Values estimated by a neural network for materials that may not exist (not first-principles results)

Calculations on interstitial F (F_i) in tetragonal BaPbCl2F2 in #129 with ML-r²SCAN+rVV10 with HSE06 band edges (remark: further charges may be stable) yield a trap level E_t − E_v (0/1−) of 1.31 eV.
Calculations on Cu on the As site (CuAs) in triclinic CuBeSi3As5 in #1 with ML-hybrid DFT (HSE06) (remark: further charges may be stable) yield a trap level E_t − E_v (0/1−) of 0.37 eV.
With ML-r²SCAN with HSE06 band edges, we obtain for Sc-site Mg (MgSc) in trigonal silver scandium selenide (AgScSe2) in #164 (remark: further charges may be stable) a trap level E_t − E_v (0/1−) of 0.00 eV.
Calculations on Mg on Sb's site in NaSrSb in P63/mmc with ML-hybrid DFT (HSE06) (remark: further charges may be stable) yield a trap level E_t − E_v (0/1−) of 0.78 eV.
Calculations on Ag vacancy in AgHgSiTe3 in Cm with ML-r²SCAN+rVV10 with HSE06 band edges (remark: further charges may be stable) yield a trap level E_t − E_v (0/1−) of 0.02 eV.
Calculations on Al-site Cr (CrAl) in monoclinic potassium aluminum arsenide (K3Al2As3) in #11 with ML-r²SCAN+rVV10 with HSE06 band edges (remark: further charges may be stable) yield a trap level E_t − E_v (0/1−) of 1.03 eV.
With ML-r²SCAN with HSE06 band edges, we obtain for Ag on Hg's site in AgCuHgSiS4 in I-4 (remark: further charges may be stable) a trap level E_t − E_v (0/1−) of 0.10 eV.
Calculations on As on S's site in CuZn2GaS4 in I-42m with ML-DD-RSH-CAM (remark: further charges may be stable) yield a trap level E_t − E_v (0/1−) of 1.81 eV.
Calculations on a P vacancy (VP) in tetragonal BeCdSi2P4 in #82 with ML-r²SCAN with HSE06 band edges (remark: further charges may be stable) yield a trap level E_t − E_v (0/1−) of 1.17 eV.
With ML-r²SCAN with HSE06 band edges, we obtain for Hf on the Ca site (HfCa) in orthorhombic calcium hafnium oxide (CaHf2O5) in #63 (remark: further charges may be stable) a trap level E_t − E_v (0/1−) of 5.62 eV.
Calculations on interstitial O (O_i) in triclinic Ag16RhB15O32 in #1 with ML-r²SCAN with HSE06 band edges (remark: further charges may be stable) yield a trap level E_t − E_v (0/1−) of 0.99 eV.
Calculations on Te-site N (NTe) in tetragonal barium ditelluride in #140 with ML-DD-RSH-CAM (remark: further charges may be stable) yield a trap level E_t − E_v (0/1−) of 0.45 eV.